formula, symmetry, system, method, result
rhombohedral Mn₃As₄P₂WO₂₄, "R3, rhombohedral", -, ML-DFT-HSE06, reflectance below the gap 0.105
cubic Rb₃BiTe₃, "P2₁3, cubic", (210) face, ML-r2SCAN+rVV10, estimated gap at face 1.13 eV